Estimated by a model fitted to DFT

orthorhombic Nb2B3(010) on a CrB-type TaB(111) substrate by surrogate r2SCAN+rVV10 => work of separation 4.43 J/m²
P4/mbm Hf3Si2(100) on P63/mmc V2AlC(0001) by surrogate r2SCAN+rVV10 => work of separation 4.09 J/m²
rutile IrO2(100) on a cubic PbSe(110) substrate by surrogate r2SCAN+rVV10 (remark: this method failed a lab check: work of separation) => work of separation 1.85 J/m²
orthorhombic PtGe2(110) on a δ-Ni2Si(001) substrate by surrogate r2SCAN+rVV10 => work of separation 2.61 J/m²
trigonal Ti3O(0001) on a hexagonal Be(0001) substrate by surrogate r2SCAN+rVV10 => work of separation 4.14 J/m²
Pt3Sn(111) deposited on rock salt-structured KBr(001) by surrogate r2SCAN+rVV10 (remark: this method failed a lab check: a work of adhesion's change between two substrates) => work of separation 0.49 J/m²
cubic ScAl3(110) on a SnSe(010) (Cmcm) substrate by surrogate r2SCAN+rVV10 (remark: this method failed a lab check: work of separation) => work of separation 1.11 J/m²
Fm-3m Ir(100) on Fm-3m CoO(100) by surrogate r2SCAN+rVV10 (remark: this method failed a lab check: work of separation) => work of separation 1.67 J/m²
orthorhombic Cu2GeTe3(010) on a tetragonal CuInSe2(101) substrate by surrogate r2SCAN+rVV10 (remark: this method failed a lab check: work of separation) => work of separation 0.37 J/m²
orthorhombic Sc2Te3(001) on a cubic Ge(110) substrate by surrogate r2SCAN+rVV10 => work of separation 1.19 J/m²
hexagonal Mg(0001) on a cubic LiZn(111) substrate by surrogate r2SCAN+rVV10 => work of separation 1 J/m²
Cr(110) deposited on cubic perovskite-structured KMgF3(110) by surrogate r2SCAN+rVV10 (remark: this method failed a lab check: a work of adhesion's change between two substrates) => work of separation 0.83 J/m²
P63/mmc Mg(10-10) on P-3m1 TiTe2(0001) by surrogate r2SCAN+rVV10 => work of separation 0.83 J/m²
hexagonal WN(0001) on a cubic KHgF3(110) substrate by surrogate r2SCAN+rVV10 (remark: this method failed a lab check: work of separation) => work of separation 2.44 J/m²
B27-TiB(001) on a tetragonal BaTiO3(100) substrate by surrogate r2SCAN+rVV10 (remark: this method failed a lab check: work of separation) => work of separation 2.99 J/m²
tetragonal K2MgH4(001) on a cubic AlSb(100) substrate by surrogate r2SCAN+rVV10 => work of separation 0.58 J/m²
L12 CuAu3(100) on a C15 MgCu2(100) substrate by surrogate r2SCAN+rVV10 => work of separation 3.12 J/m²
tetragonal Ta2B(211) on a cubic LaS(100) substrate by surrogate r2SCAN+rVV10 => work of separation 2.25 J/m²
tetragonal Fe2B(211) on an orthorhombic BaB2Se6(001) substrate by surrogate r2SCAN+rVV10 (remark: this method failed a lab check: work of separation) => work of separation 1.27 J/m²
orthorhombic CoGe2(110) on a trigonal Ti2O(10-10) substrate by surrogate r2SCAN+rVV10 => work of separation 4.51 J/m²
MAX-phase Zr2InN(0001) on a hexagonal Be(0001) substrate by surrogate r2SCAN+rVV10 => work of separation 3.89 J/m²
hexagonal YCu5(0001) on a hexagonal Ru(0001) substrate by surrogate r2SCAN+rVV10 => work of separation 4.17 J/m²
La(001) deposited on zircon-structured YVO4(100) by surrogate r2SCAN+rVV10 (remark: this method failed a lab check: a work of adhesion's change between two substrates) => work of separation 1.64 J/m²
cubic FeRh(110) on an orthorhombic AgCuS(110) substrate by surrogate r2SCAN+rVV10 (remark: this method failed a lab check: work of separation) => work of separation 2.21 J/m²